compound & space group & system & theory & remark & result \\
\hline
InGaAs2 & Pmc21 & In and Ga on each other's sites, charge: 0 & ML-r²SCAN & - & defect formation energy E$_{form}$ of a closely spaced antisite pair -0.08 eV \\
Br$_9$Cl$_9$Cs$_2$KNb$_3$ & R3m & - & ML-r²SCAN+rVV10 & - & m$_h$* 2.80 m_e \\
junction between Sr$_x$Pb$_{1-x}$TiO$_3$ (x = 0.5) and PbTiO$_3$ on a (001) SrTiO$_3$ substrate & - & - & an ML model of a dielectric-dependent hybrid + SOC & this method failed a lab check & valence-band edge of Sr$_{0.5}$Pb$_{0.5}$TiO$_3$ above that of PbTiO$_3$ -0.01 eV \\
Bi$_2$CaGe$_2$Ni$_3$Pt$_{13}$ & P4/nmm & - & ML-r²SCAN & - & ω$_p$ 2.99 eV \\
ML WSSe (Se side down)/PdBi$_2$ interface & - & - & ML-r²SCAN+rVV10 & - & unrelaxed work of separation W$_{sep}$ 0.33 J m⁻² \\
ML WSe$_2$/Pt(110) interface & - & - & ML-r²SCAN+rVV10 with HSE06 band edges & this method failed a lab check & E$_c$ − E$_F$ at the interface 1.02 eV \\
non-crystalline Si–B–O–N (30.4 at.% Si, 8.1 at.% B, 38.8 at.% O and 22.8 at.% N) & - & - & ML-r²SCAN & a learned potential made the glass & static relative permittivity 5.03 \\
BCoLa & P4/nmm & - & ML-r²SCAN & - & predicted bandgap energy 0.00 eV \\
F$_6$PdSn & Cc & - & ML-r²SCAN & without LO-TO splitting & highest Γ-point phonon frequency 614 cm^-1 \\
CoN & P6$_3$/mmc & - & ML-r²SCAN & - & average linear thermal expansion coefficient at 300 K 7.7 ppm/K \\
CoAs2S4 & Fd-3m & Co and As on each other's sites, charge: 0 & ML-r²SCAN & - & defect formation energy E$_{form}$ of a closely spaced antisite pair 1.16 eV \\
NPdTi$_6$ & P$\bar{1}$ & - & ML-r²SCAN & - & predicted bandgap energy 0.00 eV \\
Bi$_2$O$_{21}$Pd$_6$Sc$_4$ & Immm & - & ML-r²SCAN & - & ε$_∞$ (r2SCAN) 9.0 \\
monolayer MoSi2N4 on NbS2 & - & - & ML-r²SCAN+rVV10 & - & unrelaxed work of separation W$_{sep}$ 0.32 J m⁻² \\
KCl(110)/Nb$_2$O$_5$(100) & - & - & ML-r²SCAN+rVV10 with HSE06 band edges & - & valence-band edge of KCl above that of Nb$_2$O$_5$ 0.40 eV \\
Pd(111)/GaN(10$\bar{1}$0) (wurtzite structure) & - & - & ML-r²SCAN+rVV10 & this method failed a lab check & ideal work of separation (W$_{sep}$) 2.38 J m⁻² \\